Calculated results with some random noise added

approximate HSE06 run on SiGe, ordered as zinc blende (the real alloy is random), As on Si's site next to Sb on Si's site finished: binding energy (positive if they attract) (Fermi level at the valence band's top) = -0.21 eV
approximate HSE06 run on hafnon, HfSiO4, P on the Si sublattice paired with a single Hf vacancy at nearest-neighbour distance (remark: P_Si–v_Hf can rearrange into a lower defect) finished: transition level above valence band (-1/-3) = 2.19 eV